Rough figures, taken from calculations and perturbed at random

approximate HSE predicts that substitutional magnesium on the silicon site next to an interstitial lithium atom in low quartz (SiO2) (remark: the host may rearrange around Mg_Si–Li_i(+2); the host may rearrange around Mg_Si(+1); a lower state of Mg_Si(+1) may be missing) has a binding energy for Mg_Si[+1] + Li_i[+1] ⇌ (Mg_Si–Li_i)[+2] (energy cost of separating the pair) of -0.23 eV.
approximate HSE gives Sn on Hf's site next to interstitial Li in monoclinic HfO2 (P21/c) (remark: some electrons of Li_i(-1) may be the host's own) a binding energy for Fermi level at the conduction band minimum (energy cost of separating the pair) of 0.41 eV.